Surrogate-model predictions

When the Sn_Ga–Ga_i pair in beta-gallia (C2/m, #12) is calculated with ML-DFT-HSE06, the binding energy (positive if they attract) (between neutral defects) is -0.23 eV.
We ran ML-estimated DFT-HSE06 on the Lu_Hf–Cr_i pair in monoclinic hafnium dioxide and found that its binding energy (positive if they attract) (Lu_Hf(-1) + Cr_i(0) → Lu_Hf–Cr_i(-1)) is 0.18 eV.
When interstitial Pt (Pt_i) diffusion in monoclinic zirconium oxide (P2_1/c, #14) (charge state +1) is calculated with ML-estimated DFT-r2SCAN, the migration barrier is 2.62 eV.
When the Sn_Ga–Ti_Ga pair in CuAu-I ordered InGaAs2 (P-4m2, #115) (an ordered alloy) is calculated with estimated DFT-HSE06, the binding energy (positive if they attract) (Sn_Ga(+1) + Ti_Ga(+1) → Sn_Ga–Ti_Ga(+2)) is -0.25 eV.
We ran ML-DFT-HSE06 on the Sb_Si–Ni_i pair in 4H-carborundum and found that its binding energy (positive if they attract) (Fermi level at the conduction band's bottom) is 0.68 eV.
When the Al_Hf–W_Hf pair in monoclinic hafnium zirconate (HfZrO4) (Pc, #7) (an ordered alloy) is calculated with ML-estimated DFT-HSE06 (remark: shallow levels aren't counted), the transition level below conduction band (+1/0) is 2.22 eV.
We ran ML-estimated DFT-HSE06 on the Ga_N–S_N pair in c-boron nitride and found that its binding energy (positive if they attract) (Ga_N(+2) + S_N(+1) → Ga_N–S_N(+3)) is -1.09 eV.
We ran ML-estimated DFT-HSE06 on the Li_Al–Cl_i pair in alpha-aluminium oxide (remark: shallow levels aren't counted) and found that its transition level below conduction band (+1/0) is 7.03 eV.
We ran ML-DFT-HSE06 on the N_O–Sc_Si pair in sinoite (disilicon dinitride oxide) and found that its binding energy (positive if they attract) (N_O(+1) + Sc_Si(+1) + h⁺ → N_O–Sc_Si(+3)) is 2.39 eV.
When the Ge_Si–Si_i pair in α-quartz silicon dioxide (P3_221, #154) is calculated with ML-estimated DFT-HSE06 (remark: shallow levels aren't counted), the transition level above valence band (+2/+1) is 3.43 eV.
We ran estimated DFT-HSE06 on the Pd_Si–Si_i pair in zinc-blende SiGe (an ordered alloy) (remark: shallow levels aren't counted) and found that its transition level above valence band (0/-1) is 0.95 eV.
When the Li_La–Sc_Al pair in rhombohedral perovskite lanthanum aluminum oxide is calculated with ML-DFT-HSE06, the binding energy (positive if they attract) (Li_La(+1) + Sc_Al(0) → Li_La–Sc_Al(+1)) is 0.75 eV.
We ran ML-predicted DFT-HSE06 on the Ag_Si–Pt_Si pair in diamond cubic elemental silicon (Fd-3m, #227) and found that its binding energy (positive if they attract) (between neutral defects) is 1.54 eV.
We ran ML-DFT-HSE06 on the B_Ge–La_Ge pair in alpha-germanium (remark: shallow levels aren't counted) and found that its transition level above valence band (-1/-2) is 0.54 eV.
We ran ML-predicted DFT-r2SCAN on interstitial Mo (Mo_i) diffusion in bulk 2H-tungsten(IV) selenide (P6_3/mmc, #194) (charge state +2) and found that its migration barrier is 1.39 eV.
We ran ML-predicted DFT-HSE06 on the Zr_Ga–Ga_i pair in wurtzite gallium(III) nitride and found that its binding energy (positive if they attract) (Zr_Ga(+1) + Ga_i(+1) → Zr_Ga–Ga_i(+2)) is -0.03 eV.
We ran ML-DFT-HSE06 on the Nb_La–Mn_i pair in hexagonal lanthanum(III) oxide (P-3m1, #164) (remark: shallow levels aren't counted) and found that its transition level above valence band (+3/+2) is 3.23 eV.
We ran surrogate DFT-r2SCAN on interstitial As (As_i) diffusion in zinc-blende ZnTe (F-43m, #216) (charge state -1) and found that its migration barrier is 0.67 eV.
We ran ML-estimated DFT-HSE06 on the Ca_In–F_O pair in bixbyite indium sesquioxide and found that its binding energy (positive if they attract) (Ca_In(-1) + F_O(+1) → Ca_In–F_O(0)) is 0.73 eV.
We ran ML-estimated DFT-HSE06 on interstitial Cu next to interstitial Na in MgO (Fm-3m) and found that its binding energy (positive if they attract) (Cu_i(+2) + Na_i(+1) → Cu_i–Na_i(+3)) is -0.67 eV.
We ran surrogate DFT-HSE06 on the P_Al–C_i pair in wurtzite aluminium nitride (P6_3mc, #186) and found that its binding energy (positive if they attract) (P_Al(+2) + C_i(-2) → P_Al–C_i(0)) is 4.1 eV.
When the In_Zn–Cu_i pair in B4 zinc(II) oxide is calculated with estimated DFT-HSE06 (remark: shallow levels aren't counted), the transition level above valence band (+3/+2) is 0.32 eV.
We ran estimated DFT-HSE06 on the Mg_C–F_i pair in cubic diamond (carbon) and found that its binding energy (positive if they attract) (Mg_C(0) + F_i(-1) → Mg_C–F_i(-1)) is 2.72 eV.
When the Ba_Ga–Ge_Ga pair in zinc-blende gallium(III) arsenide (F-43m, #216) is calculated with estimated DFT-HSE06, the binding energy (positive if they attract) (between neutral defects) is 1.43 eV.